Neural-network predictions for possibly hypothetical materials (not first-principles results).

- two-layer ZnSeO₃(H₂O) slab: ML-r2SCAN+rVV10 (remark: this method failed a lab check) ideal work of separation 0.267 J/m²